Neural-network predictions for materials that may not exist

[ML-RPBE] La3Rh (Pm-3m), (111) surface: adsorption energy of atomic oxygen at the GGA-RPBE level = -2.85 eV
[ML-DFT (r2SCAN)] monoclinic LiCo₄Si₁₂Au (Pm): enthalpy of formation = -0.18 eV atom⁻¹
[ML-DFT (r2SCAN)] monoclinic CeLaO₄ (C2/c), neutral Ce-site vacancy, Ce-rich growth conditions: formation energy = 14.40 eV
[ML-DFT (r2SCAN)] amorphous Ge₂₅N₄₇H₂₈ (at.%, 2.417 g/cm3) (remark: a learned potential made the glass): static k value = 7.45
[ML-r2SCAN+U] monoclinic SnV₃TiO₁₀ (P2₁), at T = 300 K: lattice thermal conductivity κ_pure of isotopically pure material = 6.6 W/m·K
[ML-DFT (r2SCAN)] RuIr2Ga4Sn (P-4n2): predicted energy band gap = 0.00 eV
[ML-DFT (r2SCAN)] tetragonal CuPr₂BaO₅ (P4/mbm): bulk modulus B = 129 GPa
[ML-DFT (r2SCAN)] hexagonal Nb₃W (P6₃/mmc): intrinsic resistivity at 300 K = 14.9 μΩ cm
[ML-DFT (r2SCAN)] orthorhombic GaAu₂Sc (Amm2), single Sc ↔ Au site swap, charge: 0: total energy change on exchanging the positions of two nearby atoms = 1.78 eV
[ML-r2SCAN+rVV10] Im3̄m W(111)/P3̄m1 HgAl₂C₂(0001) (remark: this method failed a lab check): work per unit area to separate the interface into two free surfaces = 3.14 J/m2
[ML-hybrid DFT (HSE06)] rhombohedral stannous metaphosphate (SnP₂O₆) (R3̄): electronic dielectric constant = 2.91
[ML-hybrid DFT (HSE06)] YAs (F-43m), Y on As's site (remark: further charges may be stable): acceptor ionization energy (0/1−) = 1.75 eV
[ML-r2SCAN+rVV10 with HSE06 band edges] monolayer α-In2Se3 (tetrahedral In down) on TiTe2 (remark: this method failed a lab check): Ec − EF at the interface = 1.00 eV
[ML-DFT (r2SCAN)] orthorhombic Cu₂Hf₃Ge₃ (Cmcm), neutral Ge-site vacancy, Ge-rich growth conditions: formation energy = 2.38 eV
[ML-DFT (r2SCAN)] Ca3Nb4O12F2 (R-3m): elastic shear modulus = 88 GPa
[ML-r2SCAN+rVV10] rhombohedral SnB₅H₅N₄Cl₃ (R3): electron effective mass m* = 1.76 m₀
[ML-r2SCAN+rVV10] triclinic C₉H₁₄Cl₄ (P1̄): electron effective mass m* = 4.7 m₀
[ML-DD-RSH-CAM] hexagonal indium(III) fluoride (InF₃) (P6₃/m), F-site vacancy (remark: further charges may be stable): acceptor ionization energy (0/1−) = 8.47 eV
[ML-r2SCAN+rVV10] amorphous Ge21Sb18Te49Se12 (remark: a learned potential made the glass): ΔE_form = 0.00 eV atom⁻¹
[ML-hybrid DFT (HSE06)] monoclinic tungstic oxide (WO₃) (P2₁/c), Se on the W site (remark: further charges may be stable): acceptor ionization energy (0/1−) = 2.58 eV
[ML-DFT (r2SCAN)] tetragonal RuCo₂Sr (101) surface (P4/mmm): work function Φ = 2.96 eV
[ML-DFT (r2SCAN)] monoclinic Cu₃Ga₂In₇Mg₂Dy₃ (P2/m): elastic shear modulus = 40.6 GPa
[ML-DFT (r2SCAN)] orthorhombic Y₅Ag₂Ge₁₀Rh₃ (Imm2): elastic shear modulus = 41.9 GPa
[an ML model of a dielectric-dependent hybrid with spin–orbit coupling] BiGaO3/NaSbO3 on K0.5Ag0.5SbO3(001) (remark: this method failed a lab check): ΔEc (NaSbO₃ relative to BiGaO₃) = -1.59 eV
[ML-DFT (r2SCAN)] phosphorus in molybdenum at 550 K: Gibbs free energy of grain boundary segregation = -1.82 eV
[an ML model of the study of a defect (r2SCAN+rVV10, against HSE06's band edges)] triclinic ordered Sb₂Se₀.₇₅S₂.₂₅ (P1̄), H at an interstitial site (remark: further charges may be stable): defect formation energy at mid-gap under the most favorable growth conditions = 0.81 eV
[ML-r2SCAN+U] tetragonal UPuBr₅O₂ (P4₂/mnm): enthalpy of formation = -2.17 eV atom⁻¹
[ML-r2SCAN with hybrid band edges] a-Zr₀.₇Sc₀.₃O₁.₁₃N₀.₄₈/single-layer WS₂ (remark: a learned potential made the glass; this method failed a lab check): ΔEc (Zr₀.₇Sc₀.₃O₁.₁₃N₀.₄₈ relative to WS₂) = 1.38 eV
[ML-r2SCAN+rVV10] amorphous 39In₂O₃·30.9SiO₂·22.1GeO₂·8.1P₂O₅ (remark: a learned potential made the glass): ΔE_form = -2.13 eV atom⁻¹
[ML-r2SCAN+rVV10] Cs2Pd3Bi5 (Ibam), neutral Bi vacancy, Bi-rich: formation energy = 0.95 eV
[ML-r2SCAN+rVV10] amorphous Ge₃₀Si₆Te₆₄ (remark: a learned potential made the glass): Young modulus = 21.8 GPa
[ML-r2SCAN+rVV10] Pm3̄m YMg(110)/R3̄ Mo₃Te₄(011̄2) (remark: this method failed a lab check): work per unit area to separate the interface into two free surfaces = 1.83 J/m2